Machine-learning estimates, not calculations

Gd2BiO2 (103) covered by NbPd3 (101); ML-estimated r²SCAN+rVV10; work of separation: 2.78 J/m^2